{"formula": "ZnAlGaTeSe3", "sg": "R3m, no. 160", "xc": "ML-r2SCAN+rVV10 and r2SCAN", "absolute value of the hydrostatic piezoelectric charge coefficient [pC/N]": 1.29}
{"formula": "K2Mg4ZrTe4Se3", "sg": "Cc, no. 9", "xc": "ML-r2SCAN", "absolute value of the hydrostatic piezoelectric charge coefficient [pC/N]": 3.35}
{"formula": "Cd2TeSiAs4", "sg": "I-4, no. 82", "xc": "ML-r2SCAN+rVV10 and r2SCAN", "absolute value of the hydrostatic piezoelectric charge coefficient [pC/N]": 0.16}
{"formula": "ordered In0.875Ga0.125P", "sg": "F-43m, no. 216", "xc": "ML-r2SCAN+rVV10 and r2SCAN", "absolute value of the hydrostatic piezoelectric charge coefficient [pC/N]": 0.00}
{"formula": "KYO2", "sg": "Pna21, no. 33", "xc": "ML-r2SCAN", "absolute value of the hydrostatic piezoelectric charge coefficient [pC/N]": 13.66}
{"formula": "sodium metaborate", "sg": "I-42d, no. 122", "xc": "ML-r2SCAN", "absolute value of the hydrostatic piezoelectric charge coefficient [pC/N]": 0.00}
{"formula": "In4Ti3O12", "sg": "P1, no. 1", "xc": "ML-r2SCAN", "absolute value of the hydrostatic piezoelectric charge coefficient [pC/N]": 11.34}
{"formula": "La8MgNi3O16", "sg": "P21, no. 4", "xc": "ML-r2SCAN+rVV10 and r2SCAN", "absolute value of the hydrostatic piezoelectric charge coefficient [pC/N]": 1.47}
{"formula": "CaCoH5", "sg": "Pna21, no. 33", "xc": "ML-r2SCAN", "absolute value of the hydrostatic piezoelectric charge coefficient [pC/N]": 2.81}
{"formula": "LiLaMo3O8", "sg": "P3m1, no. 156", "xc": "ML-r2SCAN+U and HSE06", "absolute value of the hydrostatic piezoelectric charge coefficient [pC/N]": 0.75}
{"formula": "cadmium selenide", "sg": "P63mc, no. 186", "xc": "ML-r2SCAN+rVV10 and r2SCAN", "absolute value of the hydrostatic piezoelectric charge coefficient [pC/N]": 0.35}
{"formula": "Ba2SiSe5", "sg": "Cm, no. 8", "xc": "ML-r2SCAN+rVV10 and r2SCAN", "absolute value of the hydrostatic piezoelectric charge coefficient [pC/N]": 10.91}
{"formula": "scandium disilicate", "sg": "P43212, no. 96", "xc": "ML-r2SCAN", "absolute value of the hydrostatic piezoelectric charge coefficient [pC/N]": 0.03}
{"formula": "magnesium silicon arsenide", "sg": "I-42d, no. 122", "xc": "ML-r2SCAN", "absolute value of the hydrostatic piezoelectric charge coefficient [pC/N]": 0.00}
{"formula": "KRbNd2Sn2Te8", "sg": "P21, no. 4", "xc": "ML-r2SCAN+rVV10 and r2SCAN", "absolute value of the hydrostatic piezoelectric charge coefficient [pC/N]": 3.17}
{"formula": "Ba8Sr4Sb3As3O3", "sg": "P213, no. 198", "xc": "ML-r2SCAN+rVV10 and r2SCAN", "absolute value of the hydrostatic piezoelectric charge coefficient [pC/N]": 0.22}
{"formula": "WSO6", "sg": "Amm2, no. 38", "xc": "ML-r2SCAN", "absolute value of the hydrostatic piezoelectric charge coefficient [pC/N]": 1.62}
{"formula": "TaNb2In3O12", "sg": "Pnc2, no. 30", "xc": "ML-r2SCAN", "absolute value of the hydrostatic piezoelectric charge coefficient [pC/N]": 2.76}
{"formula": "TeMoO6", "sg": "Amm2, no. 38", "xc": "ML-r2SCAN", "absolute value of the hydrostatic piezoelectric charge coefficient [pC/N]": 1.44}
{"formula": "Na2Pb2S3", "sg": "I213, no. 199", "xc": "ML-r2SCAN", "absolute value of the hydrostatic piezoelectric charge coefficient [pC/N]": 0.00}
{"formula": "Pr3Au3Bi4", "sg": "I-43d, no. 220", "xc": "ML-r2SCAN+rVV10 and r2SCAN", "absolute value of the hydrostatic piezoelectric charge coefficient [pC/N]": 0.00}
{"formula": "Ba2MoO5", "sg": "C2, no. 5", "xc": "ML-r2SCAN", "absolute value of the hydrostatic piezoelectric charge coefficient [pC/N]": 11.64}
{"formula": "HgZn2Te3", "sg": "Cmc21, no. 36", "xc": "ML-r2SCAN+rVV10 and r2SCAN", "absolute value of the hydrostatic piezoelectric charge coefficient [pC/N]": 0.41}
{"formula": "YScTe3", "sg": "P63cm, no. 185", "xc": "ML-r2SCAN", "absolute value of the hydrostatic piezoelectric charge coefficient [pC/N]": 2.88}